Surrogate-model predictions

P63/mmc Zr3Al3C5(0001) on R-3m NaYS2(0001) by ML-estimated r2SCAN+rVV10 (remark: this method failed a lab check: work of separation) => interfacial work of separation 0.5 J/m²
hexagonal Co(101̄0) on top of rhombohedral AgScO₂(011̄2) by ML-estimated r2SCAN+rVV10 (remark: this method failed a lab check: work of separation) => interfacial work of separation 1.5 J/m²
Be(0001) on V2C(110) (ζ-Fe2N structure) by ML-estimated r2SCAN+rVV10 (remark: this method has passed no lab check, and failed one on pairs that react) => interfacial work of separation 3.7 J/m²
Fm-3m Pt(111) on Fm-3m Th(100) by ML-estimated r2SCAN+rVV10 => interfacial work of separation 5.1 J/m²
cubic TmAu(110) on top of tetragonal V₃B₂(110) by ML-estimated r2SCAN+rVV10 => interfacial work of separation 3.3 J/m²
tetragonal HfSiS(001) on top of tetragonal Ta₂Se(001) by ML-estimated r2SCAN+rVV10 => interfacial work of separation 0.6 J/m²
α-Ti₃AlC₂(0001) on top of cubic PrB₆(111) by ML-estimated r2SCAN+rVV10 => interfacial work of separation 3.8 J/m²
monoclinic Ni₃Sn₄(001) on top of tetragonal MnPd(001) by ML-estimated r2SCAN+rVV10 => interfacial work of separation 3.5 J/m²
hexagonal Mo₂GaC(101̄0) on top of cubic ScNiSb(110) by ML-estimated r2SCAN+rVV10 (remark: this method failed a lab check: work of separation) => interfacial work of separation 1.7 J/m²
fcc Au(111) on top of M'-GdTaO₄(010) by ML-estimated r2SCAN+rVV10 (remark: this method failed a lab check: work of separation) => interfacial work of separation 0.5 J/m²
P6/mmm LaCu2(10-11) on Cmcm ScGe(010) by ML-estimated r2SCAN+rVV10 => interfacial work of separation 1.9 J/m²
hexagonal SrAs(101̄0) on top of orthorhombic Ag₂SeO₄(011) by ML-estimated r2SCAN+rVV10 => interfacial work of separation 1.7 J/m²